Output of a DFT surrogate for known or invented materials (not calculations)

ML-r2SCAN meta-GGA run on amorphous ZrO2 covered by Ti3Pt (remark: a learned potential made the glass; this method failed a lab check) finished: effective work function = 3.78 eV
ML-r2SCAN meta-GGA run on amorphous HfO2 covered by crystalline V3TaN4 (remark: a learned potential made the glass; this method failed a lab check) finished: effective work function = 3.81 eV
ML-r2SCAN meta-GGA run on amorphous HfO2 covered by largely disordered BeIr (remark: a learned potential made the glass; this method failed a lab check) finished: effective work function = 4.34 eV
ML-r2SCAN meta-GGA run on amorphous ZrO2 covered by BiHf (remark: a learned potential made the glass; this method failed a lab check) finished: effective work function = 3.67 eV
ML-r2SCAN meta-GGA run on amorphous HfSiO4 covered by crystalline TaYN2, interfacial oxygen 2 nm⁻² (remark: a learned potential made the glass; this method failed a lab check) finished: effective work function = 4.09 eV
ML-r2SCAN meta-GGA run on amorphous ZrO2 covered by crystalline NbPt, interfacial oxygen 7 nm⁻² (remark: a learned potential made the glass; this method failed a lab check) finished: effective work function = 4.39 eV
ML-r2SCAN meta-GGA run on amorphous HfSiO4 covered by W3Ni, interfacial oxygen 2 nm⁻² (remark: a learned potential made the glass; this method failed a lab check) finished: effective work function = 4.50 eV
ML-r2SCAN meta-GGA run on amorphous Al2O3 covered by Zn3Mo (remark: a learned potential made the glass; this method failed a lab check) finished: effective work function = 3.88 eV
ML-r2SCAN meta-GGA run on amorphous ZrO2 covered by Al3Tc (remark: a learned potential made the glass; this method failed a lab check) finished: effective work function = 3.66 eV
ML-r2SCAN meta-GGA run on amorphous HfO2 covered by crystalline La3Pb (remark: a learned potential made the glass; this method failed a lab check) finished: effective work function = 3.29 eV
ML-r2SCAN meta-GGA run on amorphous HfO2 covered by crystalline NiRh, interfacial oxygen 4.5 nm⁻² (remark: a learned potential made the glass; this method failed a lab check) finished: effective work function = 5.42 eV
ML-r2SCAN meta-GGA run on amorphous HfO2 covered by crystalline Hf3WC4 (remark: a learned potential made the glass; this method failed a lab check) finished: effective work function = 3.96 eV
ML-r2SCAN meta-GGA run on amorphous Al2O3 covered by largely disordered GeTi (remark: a learned potential made the glass; this method failed a lab check) finished: effective work function = 3.99 eV
ML-r2SCAN meta-GGA run on amorphous ZrO2 covered by Os (remark: a learned potential made the glass; this method failed a lab check) finished: effective work function = 4.48 eV
ML-r2SCAN meta-GGA run on Mo3Ir on amorphous HfSiO4 (remark: a learned potential made the glass; this method failed a lab check) finished: effective work function = 4.27 eV
ML-r2SCAN meta-GGA run on amorphous ZrO2 covered by Pb3Tc (remark: a learned potential made the glass; this method failed a lab check) finished: effective work function = 4.14 eV
ML-r2SCAN meta-GGA run on amorphous HfSiO4 covered by Co3Sc (remark: a learned potential made the glass; this method failed a lab check) finished: effective work function = 3.91 eV
ML-r2SCAN meta-GGA run on amorphous ZrO2 covered by Zr3Be (remark: a learned potential made the glass; this method failed a lab check) finished: effective work function = 3.71 eV
ML-r2SCAN meta-GGA run on amorphous Al2O3 covered by Co3Sb (remark: a learned potential made the glass; this method failed a lab check) finished: effective work function = 4.54 eV
ML-r2SCAN meta-GGA run on amorphous ZrO2 covered by Ba3W (remark: a learned potential made the glass; this method failed a lab check) finished: effective work function = 3.54 eV
ML-r2SCAN meta-GGA run on amorphous Al2O3 covered by crystalline W3AlN4, interfacial oxygen 7 nm⁻² (remark: a learned potential made the glass; this method failed a lab check) finished: effective work function = 5.20 eV
ML-r2SCAN meta-GGA run on amorphous SiO2 covered by CoGa (remark: a learned potential made the glass; this method failed a lab check) finished: effective work function = 4.25 eV
ML-r2SCAN meta-GGA run on amorphous HfO2 covered by largely disordered Si3Lu (remark: a learned potential made the glass; this method failed a lab check) finished: effective work function = 3.59 eV
ML-r2SCAN meta-GGA run on amorphous SiO2 covered by OsPt (remark: a learned potential made the glass; this method failed a lab check) finished: effective work function = 4.92 eV